## Mo on AlGaN2(0001)
ML-r2SCAN with HSE06 band edges results
remark: this method failed a lab check
n-type SBH: 1.60 eV

## amorphous B0.36Al0.34Ca0.3O1.35
ML-r2SCAN with HSE06's shift results
remark: a learned potential made the glass; this method failed a lab check
predicted Tauc gap: 6.28 eV